Machine-learning estimates, not calculations

monoclinic HfO2 [P21/c], Ag_Hf-Al_Hf pair / ML-HSE06 / binding energy of the complex formed via Ag_Hf(0) + Al_Hf(0) → Ag_Hf–Al_Hf(0) 1.35 eV
alpha-Al2O3, Y at an Al site next to a Fe atom at an interstitial site / ML-estimated HSE06 / pair binding energy at total charge +2 0.32 eV
zinc-blende GaAs, Na_i defect directly beside one Mg atom in place of a host Ga atom / ML-HSE06 / binding energy (positive if they attract) (Mg_Ga(-1) + Na_i(+1) → Mg_Ga–Na_i(0)) 0.39 eV
m-ZrO2, C_O-W_Zr complex / estimated HSE06 / Fermi-level-dependent binding energy at the host's own trapped hole's level -1.92 eV